Learned estimates of DFT results (not simulated directly).

Calculations on Ge-Te-Si-Ga glass (14 at.% Te, 12 at.% Si and 3 at.% Ga, balance Ge) with ML-r2SCAN+D3 (remark: a learned potential made the glass) yield a formation energy of -0.04 eV/atom.

Calculations on a TiAs2O6F2(10-10) slab (P-3, trigonal) (from the bulk band edges) with ML-r2SCAN+rVV10 yield an E_vac − E_VBM of 9.86 eV.

Calculations on a Eu2Ga4PdO(10-10) slab (P6_3mc, hexagonal) with ML-r²SCAN yield a work function φ of 3.18 eV.

With ML-r²SCAN, we obtain for W3Si/a-HfO2 (remark: a learned potential made the glass) a work of separation with slabs frozen at the interface geometry of 2.08 J/m2.

Calculations on ordered Mg0.25Zn0.75Be5Te6 (I-43m, cubic) with ML-r2SCAN, quasi-harmonic to first order yield a r²SCAN orientation-averaged coefficient of linear thermal expansion at room temperature of 8.1 10⁻⁶/K.

With ML-BEEF-vdW, on RPBE's structures, we obtain for a CrNb3Te6(10-11) slab (P6_322, hexagonal) an energy of adsorption E_ad of oxygen at the BEEF-vdW level of -0.89 eV.

Calculations on a Mg4NiBi(105) slab (Immm, orthorhombic) with an ML model of the study of adsorption in HSE06+D4 (starting from r2SCAN's structures) yield a HSE06+D4 adsorption energy of chlorine of -2.27 eV.

Calculations on Al3Si2P3 (R3m) with ML-r2SCAN+rVV10 (remark: without LO-TO splitting) yield a top zone-centre optical mode of 508 cm⁻¹.